{"compound": "Ge₄Se₉", "space_group": "Pca2₁, #29", "system": "N substituting for Se, under the most favorable growth conditions for the defect", "method": "ML-r²SCAN+rVV10 with HSE06 band edges", "remark": "further charges may be stable", "formation energy (EF = Eg/2) [eV]": 2.73}
{"compound": "Tm(0001) [P6₃/mmc]/ZnAl₂O₄(110) [Fd-3m] contact", "method": "ML-r²SCAN+rVV10 with HSE06 band edges", "remark": "this method failed a lab check; 4f levels left out", "Schottky barrier height for electrons [eV]": 1.82}
{"compound": "CdCsP₃O₉", "space_group": "Pnma, #62", "system": "Cs-on-Cd antisite", "method": "ML-DD-RSH-CAM", "remark": "further charges may be stable", "transition level ε(0/−1) measured from the VBM [eV]": 2.90}
{"compound": "MgGeO₃", "space_group": "R-3, #148", "system": "Cl substituting for O", "method": "ML-r²SCAN with HSE06 band edges", "remark": "further charges may be stable", "transition level ε(+1/0) measured from the VBM [eV]": 5.31}
{"compound": "Al₂Ag₂SbPdAu", "space_group": "R3m, #160", "method": "ML-r²SCAN+rVV10", "bulk modulus K [GPa]": 113}
{"compound": "Cs2ThU3O12", "space_group": "P3m1", "method": "ML-hybrid DFT (HSE06)", "estimated E_gap [eV]": 3.62}
{"compound": "NiZn₂SeO₆", "space_group": "C2/c, #15", "system": "(11-1)-oriented surface", "method": "ML-RPBE", "OH adsorption energy using the revised PBE functional of Hammer, Hansen and Nørskov [eV]": 1.22}
{"compound": "Fe₂TeS", "space_group": "P4mm, #99", "method": "ML-r²SCAN+rVV10", "formation enthalpy [eV per atom]": -0.27}
{"compound": "TaOs/amorphous Al₂O₃ interface", "method": "ML-DFT (r2SCAN)", "remark": "a learned potential made the glass; this method failed a lab check", "effective metal work function [eV]": 4.08}
{"compound": "AgCs₂Sb", "space_group": "Cmcm, #63", "method": "ML-hybrid DFT (HSE06)", "electronic dielectric constant": 6.18}
{"compound": "CrAl₃Se₆", "space_group": "R3, #146", "method": "ML-hybrid DFT (HSE06)", "electronic dielectric constant": 8.6}
{"compound": "NaCsTe", "space_group": "P4/nmm, #129", "system": "Pr substituting for Na, under the most favorable growth conditions for the defect", "method": "ML-r²SCAN+rVV10 with HSE06 band edges", "remark": "further charges may be stable", "formation energy (EF = Eg/2) [eV]": 0.08}
{"compound": "Ba2(O2)F2", "space_group": "P21/c", "method": "ML-DFT (r2SCAN)", "modulus of elasticity in shear [GPa]": 22.6}
{"compound": "single-layer GaS in contact with ZrSiSe", "method": "ML-r²SCAN+rVV10 with HSE06 band edges", "remark": "this method failed a lab check", "Schottky barrier height for electrons [eV]": 1.35}
{"compound": "LiGaTe2", "space_group": "I-42d", "system": "Ga on Te's site", "method": "ML-hybrid DFT (HSE06)", "remark": "further charges may be stable", "transition level ε(0/−1) measured from the VBM [eV]": 1.54}
{"compound": "amorphous P₀.₈Dy₀.₂O₁.₆₇N₀.₄₂ on top of SiGe", "method": "ML-r²SCAN with hybrid band edges", "remark": "a learned potential made the glass; this method failed a lab check; 4f levels left out", "conduction band offset (P₀.₈Dy₀.₂O₁.₆₇N₀.₄₂ relative to SiGe) [eV]": 3.73}
{"compound": "CuCa", "space_group": "P4/mmm", "system": "(101) surface", "method": "ML-DFT (r2SCAN)", "E_ads(O) from r2SCAN [eV]": -2.22}
{"compound": "Cs₂Hf(NO)Cl₅·2H₂O", "space_group": "P2₁/c, #14", "system": "Cs diffusion via vacancies, ion charge: 1, path: the easiest", "method": "ML-HSE06 on a learned potential's paths", "migration barrier [eV]": 0.42}
{"compound": "YbGeBO₅", "space_group": "P-1, #2", "method": "ML-DFT (r2SCAN)", "remark": "without LO-TO splitting", "ω_max(Γ) [cm⁻¹]": 1079}
{"compound": "In0.375Ga0.625P/GaAs0.3125P0.6875 on AlAs(110)", "method": "ML-HSE06+SOC", "remark": "this method failed a lab check", "valence-band offset (In₀.₃₇₅Ga₀.₆₂₅P minus GaAs₀.₃₁₂₅P₀.₆₈₇₅) [eV]": -0.22}
{"compound": "Cr₁₁Rh₂", "space_group": "I-43m, #217", "system": "neutral Cr vacancy, Cr-rich", "method": "ML-DFT (r2SCAN)", "formation energy [eV]": 1.33}
{"compound": "Pd₉Zr₂Mg", "space_group": "P4/mmm, #123", "method": "ML-DFT (r2SCAN)", "plasma frequency ωp [eV]": 3.70}
{"compound": "C₁₄H₁₁CrNO₂", "space_group": "P-1, #2", "method": "ML-r²SCAN+rVV10", "me* [m_e]": 9.6}
{"compound": "Li₂Ge₃ZrS₆", "space_group": "C2/m, #12", "method": "ML-hybrid DFT (HSE06)", "estimated E_gap [eV]": 1.23}